In0.5625Al0.25Ga0.1875As/In0.1875Al0.75Ga0.0625As heterojunction, strained to InP (001); ML-HSE06 + SOC (remark: this method failed a lab check); Ec(second layer) - Ec(first layer) 0.6 eV
interface between Ni (001) and Na2O (111); ML-r2SCAN+rVV10 with HSE06 band edges; Schottky barrier height for electrons 2.5 eV
Sc2Se2S (R3m), Zr on Sc's site; ML-r2SCAN+rVV10 with HSE06 band edges (remark: further charges may be stable); trap level Et − Ev (+/0) 1.5 eV
NbSn on amorphous Al2O3; ML-r2SCAN meta-GGA (remark: a learned potential made the glass; this method failed a lab check); effective work function (EWF) 4.5 eV